1. (110) Cu7Al12 surface (space group P-1): ML-RPBE adsorption energy of OH by RPBE -1.23 eV